Estimates for ideal, clean interfaces

## ZnSnAs2 (101)/GaSb (110)
surrogate r²SCAN+rVV10 results
interface separation energy: 0.77 J/m2

## TiAl (110)/Mg2NF (100)
surrogate r²SCAN+rVV10 results
remark: this method failed a lab check: work of separation
interface separation energy: 1.54 J/m2

## LaCuO3 (01-12)/CsPbCl3 (100)
surrogate r²SCAN+rVV10 results
remark: this method failed a lab check: work of separation
interface separation energy: 1.07 J/m2

## HfH2 (112)/FeP2 (010)
surrogate r²SCAN+rVV10 results
remark: this method failed a lab check: work of separation
interface separation energy: 2.47 J/m2